AgTl4TmSe4 (RT): ML-estimated thermal conductivity = 0.32 W/(m K)